Surrogate-model predictions

Crystal  Method  Remark  W_sep [J/m2]
Fm-3m calcium (110)/P63/mmc Pt2Si3 (0001)  estimated r2SCAN+rVV10  -  2.6
P4/mbm V3B2 (110)/Fm-3m strontium fluoride (110)  estimated r2SCAN+rVV10  this method failed a lab check: work of separation  1.2